ML-r2SCAN with hybrid band edges gives amorphous Zr0.6Y0.4O1.8 on monolayer MoSe2 (remark: a learned potential made the glass; this method failed a lab check) a conduction-band offset ΔEc (insulator relative to the semiconductor) of 2.25 eV. ML-r2SCANh predicts that tetragonal YCN2Br (space group P-421m) (remark: without LO-TO splitting) has a highest optical phonon frequency at Γ of 2242 1/cm. ML-r2SCAN+rVV10 with HSE06 band edges predicts that the interface between Ir (111) and CaWO4 (001) (scheelite type) has a barrier height ΦBn of 1.72 eV. ML-r2SCAN+rVV10 predicts that rhombohedral SbI3(10-14) (space group R-3) has a surface energy γ of 0.19 J/m2.